Surrogate-model predictions

theta-Al2O3, B substituting for Al with C on the O sublattice as its nearest neighbour by ML-predicted HSE06 => binding energy of the -2 complex 0.77 eV
fluorite CeO2, As_Ce-Sc_Ce pair by estimated HSE06 => energy lowering upon pairing, As_Ce(-1) + Sc_Ce(-1) → As_Ce–Sc_Ce(-2) 0.22 eV
ZB InP, B on In's site next to B on In's site by ML-HSE06 => binding energy evaluated at mid-gap -0.24 eV
cubic GaP, O-on-P substitution as a nearest neighbour of the Fe_Ga substitutional defect by ML-HSE06 => pair binding energy for a Fermi level at the conduction band's bottom 0.17 eV
zinc-blende SiGe, Cu_i defect immediately neighbouring an extra F atom between lattice sites, an ordered alloy by ML-estimated HSE06 => complex binding energy, Cu_i(+1) + F_i(+1) → Cu_i–F_i(+2) -0.06 eV
cubic BAs in F-43m, Ta on B's site next to interstitial B by ML-HSE06 => binding energy (positive if they attract) (between neutral defects) 1.65 eV
diamond, complex of interstitial Cu and an extra, interstitial H atom by ML-predicted HSE06 => binding energy with the Fermi level at the conduction band's bottom 0.46 eV
anatase (TiO2), complex of calcium in place of one titanium atom and molybdenum in place of one titanium atom by ML-predicted HSE06 => binding energy of the complex formed via Ca_Ti(0) + Mo_Ti(+2) → Ca_Ti–Mo_Ti(+2) 0.14 eV